Estimates, from a fitted model

# ML-estimated fundamental gap [eV]; ML-estimated thermal conductivity [W/(m K)]
CuIn₀.₂₄Al₀.₇₆Se₂ [I4̄2d] 2.05 2.08
Se₀.₉O₀.₁ 1.93 0.95
Ba2HoTaO6 4.48 3.25
Ga0.71In0.29As0.2Sb0.8 [F-43m] 0.50 4.59
Ag4P2O0.7S6.3 2.62 0.285
AsHg₃Se₃ [R3c] 1.65 0.314
ErPSe₄ 1.89 1.88
Cs₀.₁₅ErAg₀.₈₅Se₂ 1.75 0.81